Estimates, from a fitted model

For each compound: ML-estimated band-gap energy [electronvolts]; ML-estimated formation enthalpy [eV/atom]; ML-estimated thermal conductivity [W m⁻¹ K⁻¹]; ML-estimated bulk modulus B [GPa]; ML-estimated Young modulus [gigapascals]
Ca₀.₀₉SeSn₀.₉₁ (space group No. 225) is 0.58 -0.54 0.97 48 60
Na2MgSnS4 is 2.9 -1.18 1.60 31 37.8
DyCl₀.₈₅Br₀.₁₅O (space group No. 129) is 5.6 -3.42 2.64 73 93
EuHoO₄ is 2.6 -3.20 4.34 160 166
Ga3S4 is 2.9 -1.04 2.53 44 61
K0.32Cs3.68PbCl6 is 4.2 -1.97 0.317 13 16.6
AgNd₂KSe₄ is 1.8 -1.68 1.18 45 58
CuGa0.2Cr0.8O2 is 3.0 -1.70 3.71 160 153
Mo₀.₈₃Ga₀.₁₇S₂ is 0.8 -0.85 7.0 80 99
SnNaSbS₄ is 1.9 -0.65 0.89 24 31.9
Cs2NaCrCl6 is 2.9 -2.00 0.76 21 28.5
RuFS is 1.1 -1.14 6.8 130 134
GdKTeSe is 2.5 -1.77 1.66 33 48.6
Fe₃KP₄H₂O₁₆ is 2.5 -2.15 3.77 66 107
Sn₀.₃Ge₀.₇Se (space group No. 62) is 1.0 -0.34 0.96 35 42.2
Sr₀.₅Ba₀.₅AlSiH is 0.64 -0.50 3.68 47 84
Mg₃SbBi is 0.16 -0.43 1.35 42 39.7
Cu0.91Fe0.09O is 1.5 -0.85 4.04 150 104
RbSi₂Se₄ is 2.6 -0.86 1.09 16 21.8
Ba₀.₉₂Fe₀.₆Co₁.₄O₄ is 1.3 -1.95 2.97 110 115
Ag₄GaRbTe₄ is 1.0 -0.39 0.237 31 27.1
KZn₀.₇₅Cd₀.₂₅Sb is 0.8 -0.44 1.60 27 41.9
Cs0.95Rb0.05MgCl3 is 8.5 -2.34 0.86 20 25.1
Lu2CdTe4 (space group Fd-3m) is 1.2 -1.20 1.41 47 44.3
Sr0.85Ca0.15WO4 is 4.6 -2.79 2.60 74 88
FeK₂S₅O is 1.9 -0.89 1.59 18 23.8
GeCu₇Se₅F is 1.3 -0.37 0.78 69 58
MnCu₂Ge₂Se₆ is 1.5 -0.42 1.25 46 52
BiLiCs₂Br₆ is 2.8 -1.50 0.271 16 20.9
Cu₂Zn₀.₉₁Cd₀.₀₉SnS₄ is 1.5 -0.59 3.72 71 77
BaGdAgSe3 (space group Cmcm) is 2.1 -1.74 0.92 48 64
Sn₃Fe₃Ba₄S₉Cl₈ is 1.8 -1.54 0.86 33 41.7